Machine-learning estimates, not calculations

| compound | theory | work of separation per unit area [J m⁻²] |
|---|---|---|
| Pt2Si(100) (I4/mmm) on top of YZn(110) (Pm-3m) | surrogate r²SCAN+rVV10 | 3.3 |
| Co2MnSi(111) (Fm-3m) on top of PaAs(100) (Fm-3m) | surrogate r²SCAN+rVV10 | 3.6 |